# Estimates from a network trained on simulations for materials that may not exist (not calculations)

ML-r2SCAN+rVV10 run on GaZrBr₇ in Pc finished: hole mass = 7.6 m_e
ML-r2SCAN+rVV10 run on Ca3Br5I in Cmmm finished: hole mass = 1.63 m_e